# Properties predicted by machine learning for real and hypothetical materials (not simulated directly)

## Ra20 S2 Se3 Te15 [#39]
ML-r2SCAN+rVV10 results
m*h,∥c: 1.48 m_0

## Al1 As1 In2 P2 [#36]
ML-r2SCAN+rVV10 results
m*h,∥c: 0.84 m_0

## Ag1 Br2 Cl1 Li2 [#36]
ML-r2SCAN+rVV10 results
m*h,∥c: 4.1 m_0

## Ba3Ca3HfS8 [R-3m]
ML-r2SCAN+rVV10 results
m*h,∥c: 1.35 m_0

## La2 O7 Sm1 Ta1 [#63]
ML-r²SCAN results
m*h,∥c: 2.92 m_0

## Cs1 I2 Rb1 [#21]
ML-r2SCAN+rVV10 results
m*h,∥c: 2.17 m_0

## F10 Li1 Sb3 [#173]
ML-r²SCAN results
m*h,∥c: 4.4 m_0

## Ge1 O6 S1 Ti1 [#63]
ML-r2SCAN+U results
m*h,∥c: 2.63 m_0

## B3 Na3 O9 Y2 [#38]
ML-r²SCAN results
m*h,∥c: 5.4 m_0

## As5 O9 Rb3 [#157]
ML-r²SCAN results
m*h,∥c: 5.8 m_0

## Ge1 Mg1 Se2 [#33]
ML-r2SCAN+rVV10 results
m*h,∥c: 0.90 m_0

## Cr1 Ge1 O6 Si1 [#102]
ML-r2SCAN+U results
m*h,∥c: 3.1 m_0

## Cd1 O1 Se1 Zn1 [#186]
ML-r2SCAN+rVV10 results
m*h,∥c: 6.1 m_0

## K3NiRh3S8 [R-3m]
ML-r²SCAN results
m*h,∥c: 6.5 m_0

## N8 Na4 Pa1 U3 [#166]
ML-r²SCAN results
m*h,∥c: 39 m_0

## Gd3 K3 O8 Pb1 [#166]
ML-r²SCAN results
m*h,∥c: 10.9 m_0

## KScGeTe3 [P21/m]
ML-r2SCAN+rVV10 results
m*h,∥c: 2.71 m_0

## Ag3 S2 Se2 V1 [#35]
ML-r2SCAN+rVV10 results
m*h,∥c: 0.78 m_0

## La4Cu4O4Te3Sn [P4mm]
ML-r²SCAN results
m*h,∥c: 4.1 m_0

## Sr6Ba(CN2)2N3 [P21212]
ML-r²SCAN results
m*h,∥c: 5.2 m_0

## Bi1 Cu2 Ga1 Se4 [#121]
ML-r2SCAN+rVV10 results
m*h,∥c: 1.86 m_0

## Ba2 Ca1 Mg2 O16 Si4 Sr3 [#6]
ML-r²SCAN results
m*h,∥c: 4.0 m_0

## La3 Sc1 Se6 [#148]
ML-r2SCAN+rVV10 results
m*h,∥c: 1.65 m_0

## AcMgAgSb2 [P3m1]
ML-r²SCAN results
m*h,∥c: 0.42 m_0

## Ca1 I6 Mg1 Sn1 [#163]
ML-r2SCAN+rVV10 results
m*h,∥c: 0.70 m_0

## Hf1 O6 Ru1 V1 [#102]
ML-r²SCAN results
m*h,∥c: 7.3 m_0

## Ca6 Ge5 O16 [#128]
ML-r²SCAN results
m*h,∥c: 3.5 m_0

## Ho1 Na1 S2 [#96]
ML-r²SCAN results
m*h,∥c: 1.63 m_0

## LiPdCrO4 [Imma]
ML-r²SCAN results
m*h,∥c: 6.1 m_0

## LiGa(CN2)2 [Pbcn]
ML-r²SCAN results
m*h,∥c: 2.16 m_0

## Co1 Fr2 O12 P4 [#14]
ML-r2SCAN+U results
m*h,∥c: 13.1 m_0

## Ca2MnTa2O8 [C2/c]
ML-r2SCAN+U results
m*h,∥c: 9.7 m_0